Surrogate-model predictions

Formula & Symmetry & System & Method & Remark & Result \\
\hline
monoclinic Ga2O3 & - & substitutional S on the O site as a nearest neighbour of substitutional P on the Ga site & estimated HSE06 & shallow levels aren't counted & depth of the +6/+4 level below the CBM 3.36 eV \\
o-HfO2 & Pca21 & Cd_Hf-Y_Hf pair & ML-HSE06 & shallow levels aren't counted & transition level below conduction band (0/-1) 5.21 eV \\
Hf0.5Zr0.5O2 in hafnia's polar orthorhombic form, with Hf and Zr in alternate (001) planes & - & B occupying one Hf site paired with a single Sc atom replacing Hf at nearest-neighbour distance & ML-estimated HSE06 & shallow levels aren't counted & transition level below conduction band (-2/-3) 0.22 eV \\